Machine-learning estimates, not calculations

When a pair made of a fluorine substitutional on oxygen and a sodium substitutional on beryllium (F_O–Na_Be) in wurtzite beryllium oxide is calculated with ML-estimated HSE06, the complex binding energy (positive = bound) for n-type limit, EF = Ec is -0.81 eV.

We ran estimated HSE06 on Ba on Hf's site next to interstitial N in monoclinic HfO2 (P21/c) and found that its complex binding energy (positive = bound) for neutral defects is 3.23 eV.

When a pair made of a gallium substitutional on boron and interstitial hydrogen (Ga_B–H_i) in h-boron nitride is calculated with ML-predicted HSE06, the complex binding energy (positive = bound) for (Ga_B–H_i) (q = +1) formed from Ga_B (q = 0) + H_i (q = +1) is 0.74 eV.

When a pair made of bromine on a lattice site and tellurium on a lattice site (Br_Si–Te_Si) in c-silicon is calculated with ML-HSE06, the complex binding energy (positive = bound) for (Br_Si–Te_Si) (q = 0) formed from Br_Si (q = 0) + Te_Si (q = 0) is 1.77 eV.

When Al on C's site next to vanadium (V, which isn't a vacancy) on C's site in C (Fd-3m) is calculated with ML-HSE06, the complex binding energy (positive = bound) for (Al_C–vanadium_C) (q = +2) formed from Al_C (q = +1) + vanadium_C (q = +1) is 1.86 eV.

When Ti on W's site next to interstitial H in 2H-WSe2 (P63/mmc) is calculated with ML-estimated HSE06, the complex binding energy (positive = bound) for (Ti_W–H_i) (q = 0) formed from Ti_W (q = -1) + H_i (q = +1) is 0.65 eV.

When a pair made of an arsenic vacancy and interstitial manganese (V_As–Mn_i) in zinc-blende gallium arsenide is calculated with surrogate HSE06, the complex binding energy (positive = bound) for (V_As–Mn_i) (q = 0) formed from V_As (q = -1) + Mn_i (q = +1) is 1.8 eV.

When a pair made of a cadmium substitutional on gallium and a nickel substitutional on gallium (Cd_Ga–Ni_Ga) in hexagonal gallium nitride is calculated with ML-estimated HSE06, the complex binding energy (positive = bound) for (Cd_Ga–Ni_Ga) (q = -1) formed from Cd_Ga (q = -1) + Ni_Ga (q = 0) is 0.21 eV.

We ran estimated HSE06 on interstitial Na next to interstitial Na in β-Ga2O3 (C2/m) and found that its complex binding energy (positive = bound) for (Na_i–Na_i) (q = +2) formed from Na_i (q = +1) + Na_i (q = +1) is -0.21 eV.

We ran surrogate HSE06 on a pair made of a tin substitutional on silicon and a tantalum substitutional on silicon (Sn_Si–Ta_Si) in zircon-type hafnium silicate and found that its complex binding energy (positive = bound) for (Sn_Si–Ta_Si) (q = -1) formed from Sn_Si (q = -2) + Ta_Si (q = +1) is 1.15 eV.

When As on C's site next to O on Si's site in 4H-SiC (P63mc) is calculated with ML-estimated HSE06, the complex binding energy (positive = bound) for neutral defects is 2.66 eV.

We ran estimated HSE06 on a pair made of a titanium substitutional on molybdenum and a zirconium substitutional on molybdenum (Ti_Mo–Zr_Mo) in molybdenite (molybdenum disulfide) (P6_3/mmc) and found that its complex binding energy (positive = bound) for neutral defects is 0.3 eV.

When a pair made of a germanium substitutional on yttrium and a titanium substitutional on yttrium (Ge_Y–Ti_Y) in cubic yttrium oxide is calculated with ML-predicted HSE06, the complex binding energy (positive = bound) for n-type limit, EF = Ec is -0.07 eV.

We ran ML-estimated HSE06 on Be on Ga's site next to Sc on Ga's site in zinc-blende GaSb (F-43m) and found that its complex binding energy (positive = bound) for n-type limit, EF = Ec is 0.04 eV.

When Sb on Zr's site next to a vacancy of O in HfZrO4 (Pc) (an ordered alloy) is calculated with estimated HSE06, the complex binding energy (positive = bound) for EF = Ev + Eg/2 is 0.09 eV.

We ran surrogate HSE06 on a pair made of a strontium substitutional on zinc and a zinc vacancy (Sr_Zn–V_Zn) in IGZO (InGaZnO4) (P2/m) (ordered alloy) and found that its complex binding energy (positive = bound) for (Sr_Zn–V_Zn) (q = +1) formed from Sr_Zn (q = 0) + V_Zn (q = +1) is 0.78 eV.

We ran ML-predicted HSE06 on a pair made of a scandium substitutional on titanium and a tellurium substitutional on oxygen (Sc_Ti–Te_O) in antiferrodistortive strontium titanate and found that its complex binding energy (positive = bound) for (Sc_Ti–Te_O) (q = +1) formed from Sc_Ti (q = -1) + Te_O (q = +2) is 0.15 eV.

We ran surrogate HSE06 on a pair made of a phosphorus substitutional on oxygen and interstitial manganese (P_O–Mn_i) in alpha-quartz germanium dioxide (P3_121) and found that its complex binding energy (positive = bound) for (P_O–Mn_i) (q = +1) formed from P_O (q = 0) + Mn_i (q = +1) is 1.98 eV.

We ran ML-HSE06 on a pair made of aluminum on the lanthanum site and a carbon substitutional on lanthanum (Al_La–C_La) in rhombohedral lanthanum aluminate (R-3c) and found that its complex binding energy (positive = bound) for (Al_La–C_La) (q = +3) formed from Al_La (q = +1) + C_La (q = +2) is 0.9 eV.

When a pair made of a carbon substitutional on nitrogen and a magnesium substitutional on silicon (C_N–Mg_Si) in β-silicon nitride is calculated with surrogate HSE06, the complex binding energy (positive = bound) for (C_N–Mg_Si) (q = -2) formed from C_N (q = 0) + Mg_Si (q = -2) is -0.33 eV.

When Zn on In's site next to interstitial N in bixbyite In2O3 (Ia-3) is calculated with ML-predicted HSE06, the complex binding energy (positive = bound) for (Zn_In–N_i) (q = +2) formed from Zn_In (q = 0) + N_i (q = +2) is 1.87 eV.

When O on Zn's site next to interstitial Cr in wurtzite ZnO (P63mc) is calculated with ML-estimated HSE06, the complex binding energy (positive = bound) for (O_Zn–Cr_i) (q = +2) formed from O_Zn (q = 0) + Cr_i (q = +2) is 2.88 eV.

We ran ML-predicted HSE06 on La on Zr's site next to Mo on Zr's site in monoclinic ZrO2 (P21/c) and found that its complex binding energy (positive = bound) for (La_Zr–Mo_Zr) (q = 0) formed from La_Zr (q = -1) + Mo_Zr (q = +1) is 0.38 eV.

We ran ML-HSE06 on Sn on Si's site next to Sr on Si's site in α-quartz SiO2 (P3221) and found that its complex binding energy (positive = bound) for (Sn_Si–Sr_Si) (q = 0) formed from Sn_Si (q = 0) + Sr_Si (q = 0) is 0.81 eV.

We ran ML-HSE06 on a pair made of a silicon substitutional on aluminum and a silicon substitutional on aluminum (Si_Al–Si_Al) in sapphire (alumina) and found that its complex binding energy (positive = bound) for (Si_Al–Si_Al) (q = -2) formed from Si_Al (q = -1) + Si_Al (q = -1) is 1.38 eV.

We ran ML-HSE06 on a pair made of an yttrium substitutional on tin and interstitial nitrogen (Y_Sn–N_i) in alpha-tin monoxide (P4/nmm) and found that its complex binding energy (positive = bound) for (Y_Sn–N_i) (q = 0) formed from Y_Sn (q = +1) + N_i (q = -1) is 0.81 eV.

When a pair made of interstitial nickel and interstitial nickel (Ni_i–Ni_i) in wurtzite aluminum nitride is calculated with surrogate HSE06, the complex binding energy (positive = bound) for n-type limit, EF = Ec is 0.57 eV.

When a pair made of a fluorine substitutional on arsenic and an antimony substitutional on gallium (F_As–Sb_Ga) in CuAu-I ordered InGaAs2 (P-4m2) (ordered alloy) is calculated with ML-estimated HSE06, the complex binding energy (positive = bound) for neutral defects is 1.27 eV.

When a pair made of a tellurium substitutional on oxygen and interstitial cobalt (Te_O–Co_i) in rutile titanium dioxide (P4_2/mnm) is calculated with estimated HSE06, the complex binding energy (positive = bound) for (Te_O–Co_i) (q = +2) formed from Te_O (q = 0) + Co_i (q = +2) is 0.19 eV.

We ran ML-estimated HSE06 on Te on Ge's site next to interstitial vanadium (V, which isn't a vacancy) in diamond-cubic Ge (Fd-3m) and found that its complex binding energy (positive = bound) for (Te_Ge–vanadium_i) (q = +1) formed from Te_Ge (q = +2) + vanadium_i (q = 0) + e⁻ is 0.64 eV.

When a pair made of an indium substitutional on boron and a silicon substitutional on arsenic (In_B–Si_As) in c-boron arsenide is calculated with ML-predicted HSE06, the complex binding energy (positive = bound) for (In_B–Si_As) (q = 0) formed from In_B (q = 0) + Si_As (q = -1) + h⁺ is 0.2 eV.

When a pair made of an arsenic substitutional on tin and a niobium substitutional on tin (As_Sn–Nb_Sn) in rutile tin dioxide is calculated with ML-estimated HSE06, the complex binding energy (positive = bound) for (As_Sn–Nb_Sn) (q = +2) formed from As_Sn (q = +1) + Nb_Sn (q = +1) is -0.18 eV.